Surrogate-model predictions

* HfZrO4 [Pc], La_Zr-P_Zr complex, an ordered alloy: ML-estimated HSE06 binding energy with pair and constituents neutral 4.57 eV